| formula | method | remark | result |
|---|---|---|---|
| AlAs0.25Sb0.75/InAs on GaSb(001) | ML-HSE06 + SOC | this method failed a lab check | VBO (AlAs0.25Sb0.75 − InAs) 0.10 eV |
| In0.8125Ga0.1875As/In0.0625Al0.9375Sb on InP(001) | ML-HSE06 + SOC | this method failed a lab check | VBO (In0.8125Ga0.1875As − In0.0625Al0.9375Sb) -0.43 eV |
| junction between Ge and Si1−xGex (x = 0.84375) on GaAs(110) | ML-HSE06 + SOC | this method failed a lab check | VBO (Ge − Si0.15625Ge0.84375) 0.10 eV |
| junction between In0.5Al0.125Ga0.375As and In0.4375Ga0.5625As0.9375P0.0625 on GaP(001) | ML-HSE06 + SOC | this method failed a lab check | VBO (In0.5Al0.125Ga0.375As − In0.4375Ga0.5625As0.9375P0.0625) -0.02 eV |
| junction between AlxGa1−xAs (x = 0.75) and MgSe1−xTex (x = 0.5) on GaAs(001) | ML-HSE06 + SOC | this method failed a lab check | VBO (Al0.75Ga0.25As − MgSe0.5Te0.5) 0.35 eV |
| junction between InxGa1−xAs (x = 0.5625) and AlAs1−xSbx (x = 0.75) on GaSb(001) | ML-HSE06 + SOC | this method failed a lab check | VBO (In0.5625Ga0.4375As − AlAs0.25Sb0.75) 0.07 eV |
| In0.375Al0.625N/Al0.875Ga0.125N on Al0.375Ga0.625N(10−10) | ML-HSE06 + SOC | this method failed a lab check | VBO (In0.375Al0.625N − Al0.875Ga0.125N) 0.70 eV |
| junction between Al0.875Ga0.125As0.5P0.5 and AlP1−xSbx (x = 0.1875) on AlP(001) | ML-HSE06 + SOC | this method failed a lab check | VBO (Al0.875Ga0.125As0.5P0.5 − AlP0.8125Sb0.1875) -0.35 eV |
| junction between Ge1−xSnx (x = 0.03125) and Si1−xGex (x = 0.96875) on InP(001) | ML-HSE06 + SOC | this method failed a lab check | VBO (Ge0.96875Sn0.03125 − Si0.03125Ge0.96875) 0.03 eV |
| InAs/In0.1875Ga0.8125As0.5Sb0.5 on InP(001) | ML-HSE06 + SOC | this method failed a lab check | VBO (InAs − In0.1875Ga0.8125As0.5Sb0.5) -0.31 eV |
| InAs0.3125P0.6875/Al0.3125Ga0.6875As0.5Sb0.5 on InP(001) | ML-HSE06 + SOC | this method failed a lab check | VBO (InAs0.3125P0.6875 − Al0.3125Ga0.6875As0.5Sb0.5) -0.49 eV |
| junction between InAs1−xPx (x = 0.8125) and In0.5Al0.1875Ga0.3125As on InAs0.875P0.125(001) | ML-HSE06 + SOC | this method failed a lab check | VBO (InAs0.1875P0.8125 − In0.5Al0.1875Ga0.3125As) -0.25 eV |